Surrogate-model predictions

* monoclinic Ga2O3(100)/BaNiO3(10-10) interface: ML-r2SCAN+rVV10 work of separation 0.89 J m⁻²
* Ti3AlC(110)/BaZnF4(010) interface: ML-r2SCAN+rVV10 (remark: this method failed a lab check: work of separation) work of separation 1.66 J m⁻²
* Ta2N(0001)/Na(110) interface: ML-r2SCAN+rVV10 work of separation 1.57 J m⁻²
* TiO(20-1)/Co2B(101) interface: ML-r2SCAN+rVV10 work of separation 3.48 J m⁻²
* PdGe(111)/Tc(10-10) interface: ML-r2SCAN+rVV10 work of separation 3.77 J m⁻²
* P4/mmm Ba2Nb5O9(001) on Im-3m Li(111): ML-r2SCAN+rVV10 work of separation 2 J m⁻²
* Pt(111)/PbTi3O7(001) interface: ML-r2SCAN+rVV10 (remark: this method failed a lab check: work of separation) work of separation 1.28 J m⁻²
* Cu(111)/BaAl2O4(10-10) interface: ML-r2SCAN+rVV10 (remark: this method failed a lab check: work of separation) work of separation 1.24 J m⁻²
* Pa-3 PtP2(110) on Pnma Sb2Se3(100): ML-r2SCAN+rVV10 work of separation 0.76 J m⁻²
* P63mc CdS(0001)A on R-3m RbLuSe2(0001): ML-r2SCAN+rVV10 work of separation 0.34 J m⁻²
* Sr(001) on NiSi(011) (MnP structure): ML-r2SCAN+rVV10 (remark: this method has passed no lab check, and failed one on pairs that react) work of separation 2.24 J m⁻²
* Ag(001)/B-terminated TiB2(0001): ML-r2SCAN+rVV10 (remark: this method has passed no lab check, and failed one on pairs that react) work of separation 2.82 J m⁻²
* Ir(100)/Pd3Sn(111) interface: ML-r2SCAN+rVV10 work of separation 4.02 J m⁻²
* HfH2(112)/HfN(100) interface: ML-r2SCAN+rVV10 work of separation 2.66 J m⁻²
* Pd4S(100)/NiSb(10-10) interface: ML-r2SCAN+rVV10 work of separation 2.78 J m⁻²
* TaGe2(10-11)/Al(110) interface: ML-r2SCAN+rVV10 work of separation 2.23 J m⁻²